Properties predicted by machine learning for possibly hypothetical materials.

- Si2B11P (#36), Sn replacing P (SnP): ML-DD-RSH-CAM (remark: further charges may be stable) charge-state transition level (1+/0) referenced to the VBM 0.5 eV
- Na2AuSb (Cmcm), La on Au's site: ML-HSE06 hybrid DFT (remark: further charges may be stable) charge-state transition level (1+/0) referenced to the VBM 0.5 eV
- LuScAg2O4 (#164), Lu-on-Ag antisite (LuAg): ML-HSE06 hybrid DFT (remark: further charges may be stable) charge-state transition level (1+/0) referenced to the VBM 2.7 eV
- Ba7ZrB6O18 (#148), Be replacing B (BeB): ML-r2SCAN with HSE06 band edges (remark: further charges may be stable) charge-state transition level (1+/0) referenced to the VBM 0.8 eV
- Sc6Ge5Te3S15 (#148), Sc-on-Ge antisite (ScGe): ML-HSE06 hybrid DFT (remark: further charges may be stable) charge-state transition level (1+/0) referenced to the VBM 0.4 eV
- Sc2CaS4 (#62), Sc-on-Ca antisite (ScCa): ML-r2SCAN with HSE06 band edges (remark: further charges may be stable) charge-state transition level (1+/0) referenced to the VBM 2.1 eV
- Hf7ZrO16 (P-1), Mg on Hf's site: ML-HSE06 hybrid DFT (remark: further charges may be stable) charge-state transition level (1+/0) referenced to the VBM 0.7 eV
- SnO2 (Pbcn), Nb on Sn's site: ML-r2SCAN with HSE06 band edges (remark: further charges may be stable) charge-state transition level (1+/0) referenced to the VBM 3.1 eV